Rough figures, taken from calculations and perturbed at random

crystal	case	functional	remark	result
m-HfO2	first-neighbour pair formed by substitutional F on the O site and Zr at a site normally held by Hf	approximate HSE06	-	binding energy (positive if they attract) (Fermi level at the conduction band's bottom) 0.12 eV
Hf0.5Zr0.5O2 in hafnia's polar orthorhombic form, with Hf and Zr in alternate (001) planes	Ta_Hf-Y_Hf pair	approximate HSE06	some electrons of Ta_Hf–Y_Hf(-4) may be the host's own; some electrons of Ta_Hf(-3) may be the host's own	binding energy (positive if they attract) (Ta_Hf(-3) + Y_Hf(-1) → Ta_Hf–Y_Hf(-4)) 0.45 eV
silicon	complex of a single H interstitial and substitutional In on the Si site at nearest-neighbour separation	approximate HSE06	-	charge-neutral pair binding energy 1.7 eV
bulk 2H-WSe2	Se vacancy beside a Cl_Se substitution	approximate HSE06	-	complex binding energy with E_F at the valence band's top 0.37 eV
monoclinic ZrO2	carbon replacing an oxygen atom paired with substitutional calcium on the zirconium sublattice	approximate HSE06	C_O(+6) may not be converged	energy released by the reaction C_O(+6) + Ca_Zr(-2) → C_O–Ca_Zr(+4) 2.97 eV